Surrogate-model predictions

ML-estimated r2SCAN+rVV10 run on cubic TbHg (110) on top of tetragonal GeO₂ (110) (remark: this method failed a lab check: work of separation) finished: work of separation = 2.5 J/m²
ML-estimated r2SCAN+rVV10 run on body-centered cubic W (110) on top of cubic ZrMo₂ (111) finished: work of separation = 6.1 J/m²
ML-estimated r2SCAN+rVV10 run on tetragonal TaO₂ (100) on top of NaCl-type InTe (111) finished: work of separation = 0.4 J/m²
ML-estimated r2SCAN+rVV10 run on Pm-3m HfRu(111) on P-3m1 Ta2C(0001) finished: work of separation = 5 J/m²
ML-estimated r2SCAN+rVV10 run on Pnma Pt3Ge2(100) on Fddd TiGe2(111) finished: work of separation = 3 J/m²
ML-estimated r2SCAN+rVV10 run on P63/mmc Ti(0001) on P-3m1 Ag2BaS2(10-11) (remark: this method failed a lab check: work of separation) finished: work of separation = 2.1 J/m²
ML-estimated r2SCAN+rVV10 run on TiAl-ended Ti₃AlN (111) (antiperovskite type)/Cu (001) interface (remark: this method has passed no lab check, and failed one on pairs that react) finished: work of separation = 4 J/m²
ML-estimated r2SCAN+rVV10 run on P-3m1 PtTe2(0001) on P6/mmm AlB2(0001) finished: work of separation = 0.7 J/m²
ML-estimated r2SCAN+rVV10 run on Fm-3m Ir(111) on P-3m1 Co2AlSi2(11-20) finished: work of separation = 4.6 J/m²
ML-estimated r2SCAN+rVV10 run on L12 Ni₃Si (100) on top of tetragonal Ta₄N₅ (001) finished: work of separation = 3.4 J/m²
ML-estimated r2SCAN+rVV10 run on hexagonal Ti₂InN (0001) on top of tetragonal Pd₄Se (001) finished: work of separation = 5.1 J/m²
ML-estimated r2SCAN+rVV10 run on Fm-3m TaC(100) on C2/m Ga4GeO8(001) (remark: this method failed a lab check: work of separation) finished: work of separation = 1.5 J/m²
ML-estimated r2SCAN+rVV10 run on Pb(111) on TiSi(001) (FeB structure) (remark: this method has passed no lab check, and failed one on pairs that react) finished: work of separation = 1.4 J/m²
ML-estimated r2SCAN+rVV10 run on Fm-3m LaMg3(110) on P4/mmm TaRu(101) finished: work of separation = 2.9 J/m²
ML-estimated r2SCAN+rVV10 run on trigonal Sc₂C (011̄1) on top of orthorhombic SrN₆ (011) (remark: this method failed a lab check: work of separation) finished: work of separation = 1.5 J/m²
ML-estimated r2SCAN+rVV10 run on full-Heusler Co₂FeAl (110) on top of fcc Cu (100) finished: work of separation = 3.5 J/m²
ML-estimated r2SCAN+rVV10 run on R-3c Fe2O3(10-11) on Cmc21 Si2N2O(110) finished: work of separation = 2.4 J/m²
ML-estimated r2SCAN+rVV10 run on β-Co (100) on top of cubic ThN (111) finished: work of separation = 4.2 J/m²
ML-estimated r2SCAN+rVV10 run on tetragonal Ti₅Si₄ (100) on top of cubic BeS (111)A (remark: this method failed a lab check: work of separation) finished: work of separation = 1.9 J/m²
ML-estimated r2SCAN+rVV10 run on orthorhombic Pt₂Ge₃ (100) on top of hexagonal close-packed Lu (101̄1) finished: work of separation = 4.1 J/m²
ML-estimated r2SCAN+rVV10 run on TiSi₂ (010) [Cmcm] on top of tetragonal Ir₃Si (101) finished: work of separation = 4.9 J/m²
ML-estimated r2SCAN+rVV10 run on BeAl₂O₄ (101) (olivine type)/NiAl (110) interface (remark: this method failed a lab check: a work of adhesion's change between two substrates) finished: work of separation = 1.1 J/m²
ML-estimated r2SCAN+rVV10 run on hexagonal Zn (0001) on top of full-Heusler Co₂FeAl (110) finished: work of separation = 2.5 J/m²
ML-estimated r2SCAN+rVV10 run on monoclinic TaSe₃ (001) on top of Nowotny–Juza LiZnP (110) (remark: this method failed a lab check: work of separation) finished: work of separation = 0.6 J/m²
ML-estimated r2SCAN+rVV10 run on cubic MgAg (100) on top of tetragonal Zr₃GeO₈ (001) (remark: this method failed a lab check: work of separation) finished: work of separation = 1.5 J/m²
ML-estimated r2SCAN+rVV10 run on Fm-3m ZrN(100) on R3m NiS(10-11) finished: work of separation = 2.1 J/m²
ML-estimated r2SCAN+rVV10 run on tetragonal Ni₃P (100) on top of cubic CsF (100) (remark: this method failed a lab check: work of separation) finished: work of separation = 0.6 J/m²
ML-estimated r2SCAN+rVV10 run on cubic ScAs (100) on top of trigonal Pr₂O₂S (011̄1) (remark: this method failed a lab check: work of separation) finished: work of separation = 1.1 J/m²
ML-estimated r2SCAN+rVV10 run on hexagonal WS₂ (0001) on top of cubic GaP (110) finished: work of separation = 0.3 J/m²
ML-estimated r2SCAN+rVV10 run on face-centered cubic Rh (110) on top of rhombohedral LaAlO₃ (0001) (remark: this method failed a lab check: work of separation) finished: work of separation = 1.2 J/m²
ML-estimated r2SCAN+rVV10 run on Im-3m Na(100) on Fm-3m Ac(100) finished: work of separation = 0.9 J/m²
ML-estimated r2SCAN+rVV10 run on Pd(001) on MgTiO3(10−14) (ilmenite structure) (remark: this method failed a lab check: a work of adhesion's change between two substrates) finished: work of separation = 1.1 J/m²